Estimates for ideal, clean interfaces

Fm-3m PrN(100) on P63mc AlN(11-20); ML-estimated r2SCAN+rVV10; work of separation (WoS): 2.5 J/m²
P4132 Mo3Al2C(100) on Fm-3m K2PtCl6(100); ML-estimated r2SCAN+rVV10 (remark: this method failed a lab check: work of separation); work of separation (WoS): 1.2 J/m²
C15 YPt2(110) on top of tetragonal Mo2B(101); ML-estimated r2SCAN+rVV10; work of separation (WoS): 4.6 J/m²
cubic LaSb(100) on top of fcc Au(100); ML-estimated r2SCAN+rVV10; work of separation (WoS): 1.8 J/m²
Ta(110) deposited on MgCO3(10−14) (calcite type); ML-estimated r2SCAN+rVV10 (remark: this method failed a lab check: a work of adhesion's change between two substrates); interfacial cleavage energy: 0.7 J/m²
cubic LaSn3(111) on top of hexagonal AuSn(10-10); ML-estimated r2SCAN+rVV10; work of separation (WoS): 1.3 J/m²
Pm-3n Mo3Ga(111) on Pnma SrY2O4(100); ML-estimated r2SCAN+rVV10 (remark: this method failed a lab check: work of separation); work of separation (WoS): 1.7 J/m²
orthorhombic Sb2S3(100) on top of chalcopyrite AgGaTe2(101); ML-estimated r2SCAN+rVV10; work of separation (WoS): 0.2 J/m²
cubic YZn(100) on top of cubic ScAl3(100); ML-estimated r2SCAN+rVV10; work of separation (WoS): 2.6 J/m²
hexagonal Ru(10-11) on top of rhombohedral KErTe2(10-14); ML-estimated r2SCAN+rVV10 (remark: this method failed a lab check: work of separation); work of separation (WoS): 1.8 J/m²
tetragonal TiAl3(101) on top of hexagonal Pd2Ge(10-10); ML-estimated r2SCAN+rVV10; work of separation (WoS): 3.5 J/m²
cubic TaIr3(111) on top of TiSi2(010) (Fddd); ML-estimated r2SCAN+rVV10; work of separation (WoS): 4.5 J/m²
orthorhombic Cu3Sn(021) on top of cubic KCl(100); ML-estimated r2SCAN+rVV10 (remark: this method failed a lab check: work of separation); work of separation (WoS): 0.4 J/m²
monoclinic CuAl(11-2) on top of β-W(110); ML-estimated r2SCAN+rVV10; work of separation (WoS): 4.5 J/m²
tetragonal YB4(100) on top of hexagonal Mg(0001); ML-estimated r2SCAN+rVV10; work of separation (WoS): 1.8 J/m²
P4132 Mo3Al2C(110) on R3m NiS(02-21); ML-estimated r2SCAN+rVV10; work of separation (WoS): 3.1 J/m²